{"formula": "Ta3Ti on amorphous HfSiO4 with 7 O/nm² between them", "xc": "ML-r²SCAN", "remark": "a learned potential made the glass; this method failed a lab check", "effective work function [eV]": 4.23}
{"formula": "Re3Mn on amorphous ZrO2", "xc": "ML-r²SCAN", "remark": "a learned potential made the glass; this method failed a lab check", "effective work function [eV]": 4.21}
{"formula": "Ni3Bi on a ZrO2 substrate, with 7 interfacial O atoms per nm²", "xc": "ML-r²SCAN", "remark": "a learned potential made the glass; this method failed a lab check", "effective work function [eV]": 4.94}
{"formula": "crystalline Nb3MoC4 on a HfO2 substrate, with 7 interfacial O atoms per nm²", "xc": "ML-r²SCAN", "remark": "a learned potential made the glass; this method failed a lab check", "effective work function [eV]": 4.39}
{"formula": "Ir3Cr on a ZrO2 substrate", "xc": "ML-r²SCAN", "remark": "a learned potential made the glass; this method failed a lab check", "effective work function [eV]": 4.66}
{"formula": "largely disordered SrIr on a HfSiO4 substrate, with 7 interfacial O atoms per nm²", "xc": "ML-r²SCAN", "remark": "a learned potential made the glass; this method failed a lab check", "effective work function [eV]": 3.82}
{"formula": "Zr3Mo on a SiO2 substrate", "xc": "ML-r²SCAN", "remark": "a learned potential made the glass; this method failed a lab check", "effective work function [eV]": 3.61}
{"formula": "crystalline Ti3Al on amorphous Al2O3", "xc": "ML-r²SCAN", "remark": "a learned potential made the glass; this method failed a lab check", "effective work function [eV]": 3.74}
{"formula": "LuPt on a HfSiO4 substrate", "xc": "ML-r²SCAN", "remark": "a learned potential made the glass; this method failed a lab check", "effective work function [eV]": 3.91}
{"formula": "crystalline SnC on an Al2O3 substrate, with 7 interfacial O atoms per nm²", "xc": "ML-r²SCAN", "remark": "a learned potential made the glass; this method failed a lab check", "effective work function [eV]": 4.74}
{"formula": "Zn3Ti on a HfSiO4 substrate", "xc": "ML-r²SCAN", "remark": "a learned potential made the glass; this method failed a lab check", "effective work function [eV]": 4.01}
{"formula": "GaMg on an Al2O3 substrate", "xc": "ML-r²SCAN", "remark": "a learned potential made the glass; this method failed a lab check", "effective work function [eV]": 3.45}
{"formula": "crystalline VWN2 on a HfSiO4 substrate", "xc": "ML-r²SCAN", "remark": "a learned potential made the glass; this method failed a lab check", "effective work function [eV]": 4.20}
{"formula": "largely disordered AuHf on amorphous Al2O3 with 4.5 O/nm² between them", "xc": "ML-r²SCAN", "remark": "a learned potential made the glass; this method failed a lab check", "effective work function [eV]": 3.88}
{"formula": "Pt3Pd on amorphous HfSiO4", "xc": "ML-r²SCAN", "remark": "a learned potential made the glass; this method failed a lab check", "effective work function [eV]": 5.38}
{"formula": "ZrLu on an Al2O3 substrate", "xc": "ML-r²SCAN", "remark": "a learned potential made the glass; this method failed a lab check", "effective work function [eV]": 3.47}
{"formula": "crystalline VN on a ZrO2 substrate", "xc": "ML-r²SCAN", "remark": "a learned potential made the glass; this method failed a lab check", "effective work function [eV]": 3.87}
{"formula": "crystalline Al3Ta on amorphous Al2O3", "xc": "ML-r²SCAN", "remark": "a learned potential made the glass; this method failed a lab check", "effective work function [eV]": 3.74}
{"formula": "MoV on an Al2O3 substrate", "xc": "ML-r²SCAN", "remark": "a learned potential made the glass; this method failed a lab check", "effective work function [eV]": 3.94}
{"formula": "crystalline Ta3Ni on an Al2O3 substrate", "xc": "ML-r²SCAN", "remark": "a learned potential made the glass; this method failed a lab check", "effective work function [eV]": 4.01}
{"formula": "Ru3Ti on a HfO2 substrate", "xc": "ML-r²SCAN", "remark": "a learned potential made the glass; this method failed a lab check", "effective work function [eV]": 4.16}
{"formula": "Ru3Zr on amorphous Al2O3 with 2 O/nm² between them", "xc": "ML-r²SCAN", "remark": "a learned potential made the glass; this method failed a lab check", "effective work function [eV]": 4.33}
{"formula": "crystalline Pd3Hf on amorphous SiO2", "xc": "ML-r²SCAN", "remark": "a learned potential made the glass; this method failed a lab check", "effective work function [eV]": 4.27}
{"formula": "largely disordered SrZr on amorphous Al2O3 with 7 O/nm² between them", "xc": "ML-r²SCAN", "remark": "a learned potential made the glass; this method failed a lab check", "effective work function [eV]": 3.05}